Calculated results with some random noise added

[approximate HSE06] wurtzite AlN, substitutional Be on the Al sublattice paired with a Be_Al substitution: binding energy for all-neutral constituents = 0.6 eV
[approximate HSE06] monoclinic ZrO2 (P21/c), single Ta atom replacing Zr next to a single O vacancy: transition level above valence band (-1/-3) = 5.34 eV
[approximate HSE06] beta-Si3N4 (P63/m), P on Si's site next to interstitial O: ε(0/-1) referenced to the valence band edge = 1.4 eV
[approximate HSE06] 4H-SiC (P63mc), Ti on the Si site paired with a missing C atom: energy lowering upon pairing, Ti_Si(0) + v_C(-1) → Ti_Si–v_C(-1) = 2.86 eV
[approximate HSE06] Hf0.5Zr0.5O2 in hafnia's polar orthorhombic form, with Hf and Zr in alternate (001) planes, first-neighbour pair formed by the V_O defect and the O vacancy: binding energy (attraction positive) for v_O(-2) + v_O(-2) → v_O–v_O(-4) = 0.56 eV
[approximate HSE06] monoclinic HfO2 (P21/c), one Y atom in place of a host Hf atom as a nearest neighbour of the Cu interstitial: transition level above valence band (+1/0) = 2.81 eV
[approximate HSE06] rock-salt MgO, Ti substituting for Mg beside an Al_Mg substitution: E(+2/+1) − E_VBM = 4.65 eV
[approximate HSE06] bulk 2H-MoS2, complex of the Re_Mo substitutional defect and a single F atom replacing S at nearest-neighbour separation (remark: the donor level of Re_Mo is probably too deep): association energy for F_S(-1) + Re_Mo(0) → F_S–Re_Mo(-1) = 0.82 eV
[approximate HSE06] bixbyite In2O3, tin on the indium site beside germanium in place of one indium atom: complex binding energy with E_F at the conduction band's bottom = -0.5 eV
[approximate HSE06] α-Al2O3, complex of substitutional carbon on the oxygen sublattice and a Ge_Al substitution (remark: C_O–Ge_Al(+4) may not be converged; C_O–Ge_Al(+3) has rearranged away from the named sites; the host may rearrange around C_O–Ge_Al(+4)): +4/+3 ionization level above the VBM = 0.63 eV
[approximate HSE06] SiGe, ordered as zinc blende (the real alloy is random), complex of C replacing a Si atom and a missing Si atom (remark: C_Si–v_Si(0) can rearrange into a lower defect; C_Si–v_Si can rearrange into a lower defect): transition level above valence band (0/-1) = 0.71 eV
[approximate r2SCAN] ZrN (Fm-3m), Cu_Zr with a neighbouring V_Zr, rock-salt: kinetic barrier to long-range diffusion (in all three dimensions) = 3.09 eV
[approximate r2SCAN] zinc-blende BAs, Mg substituting B and migrating via a B vacancy, q = -4 (remark: The guest and the vacancy have formal charges of one sign, so they may repel, and be kept together only by the definition; The r2SCAN search in 216 sites also met a path whose top is at only about 3.3 eV; The program warned of excitonic_instability at the lowest form or on the highest hop, so an electronic state may not be the lowest; At the highest saddle the closed shell isn't the lowest electronic state; In r2SCAN a state with 2 unpaired electrons is lower at the lowest form or the saddle, and no path was calculated in it): kinetic barrier to long-range diffusion (in all three dimensions) = 3.29 eV
[approximate r2SCAN] ZnS (F-43m), migration of interstitial Ta, zinc-blende, charge +2, unpaired electrons: 3 (remark: If the spin changes on the way, to 1 unpaired electrons, the barrier in r2SCAN could be as low as 1.21 eV; If the spin changes on the way, to 1 unpaired electrons, the barrier in HSE06 could be as low as 1.48 eV): kinetic barrier to long-range diffusion (in all three dimensions) = 1.44 eV
[approximate HSE06] rhombohedral LaAlO3, complex of the La vacancy and one Hf atom in place of a host Al atom at nearest-neighbour separation: fixed-charge binding energy (q = -1) = 0.46 eV
[approximate HSE06] wurtzite ZnO (P63mc), Mg at a site normally held by Zn next to the Al-on-Zn substitution: binding energy with pair and constituents neutral = 0.05 eV